Approximate values from a learned model for known or invented materials

P-3m1 HfS2(0001) on C2/c Nb2Se5(001) by ML-r2SCAN+rVV10 with HSE06 band edges -> valence band discontinuity ΔEv (positive if higher in the film) -0.91 eV
MgZn3SiAu3 (space group Cmmm) by ML-PBEsol -> formation energy from the elements -0.19 eV atom⁻¹
Cs3SbH2 (space group P-1) by ML-HSE06 -> estimated band gap 1.93 eV
monoclinic Li₄O₆PSb (space group C2, #5) by ML-HSE06, on the structure from r2SCAN+U -> high-frequency relative permittivity 3.37
CuGeIn (space group Imma) by ML-r2SCAN+rVV10 -> formation energy from the elements 0.10 eV atom⁻¹
rhombohedral Cr₄NaS₈ (space group R-3m, #166) by ML-HSE06 -> estimated band gap 0.00 eV
cubic AlHfRhV (space group F-43m, #216) by ML-r2SCAN -> shear elastic modulus 90 GPa
amorphous Al94Ca6 oxynitride with 41% N by ML-r2SCAN+rVV10 (remark: a learned potential made the glass) -> dens. 3.05 g cm⁻³